Surrogate-model predictions

We ran ML-estimated HSE06 on F on C's site next to Te on C's site in 4H-SiC (P63mc) and found that its E_bind (positive if bound) for neutral pair from neutral constituents is 1.87 eV.